Estimated by a model fitted to DFT

I4/mmm Gd₂BiO₂(001)/Pm3̄m CsPbBr₃(100) | estimated r²SCAN+rVV10 (remark: this method failed a lab check: work of separation) | work of separation 1.6 J/m²
P4/nmm InBi(001)/P6/mmm MgB₂(101̄1) | estimated r²SCAN+rVV10 | work of separation 0.8 J/m²
P6/mmm YCo5(0001) on P63/mmc Ho(0001) | estimated r²SCAN+rVV10 | work of separation 4 J/m²
F-43m GaSb(110) on I-42d CdSnAs2(110) | estimated r²SCAN+rVV10 | work of separation 1.4 J/m²
I41/amd WB(001) on F-43m CuCl(110) | estimated r²SCAN+rVV10 (remark: this method failed a lab check: work of separation) | work of separation 1.4 J/m²
I4/mmm HfH₂(101)/Pca2₁ Bi₂MoO₆(110) | estimated r²SCAN+rVV10 (remark: this method failed a lab check: work of separation) | work of separation 1.6 J/m²
Rh(111) on CaTiO3(001) (orthorhombic perovskite structure) | estimated r²SCAN+rVV10 (remark: this method failed a lab check: a work of adhesion's change between two substrates) | work of separation 1.3 J/m²
I4/mmm MoSi₂(101)/I4/mcm Zr₂Si(211) | estimated r²SCAN+rVV10 | work of separation 3.7 J/m²
P3̄m1 SiTe₂(101̄0)/P6₃/mmc Lu(101̄1) | estimated r²SCAN+rVV10 | work of separation 2.8 J/m²
P6₃/mmc Hf₂S(0001)/P1̄ Mg₂V₂O₇(001) | estimated r²SCAN+rVV10 (remark: this method failed a lab check: work of separation) | work of separation 3.1 J/m²
Pnma MoO₃(100)/P6₃mc InN(101̄0) | estimated r²SCAN+rVV10 | work of separation 0.6 J/m²
Pnnm Pd2B(110) on Fm-3m Co2FeAl(100) | estimated r²SCAN+rVV10 | work of separation 3.4 J/m²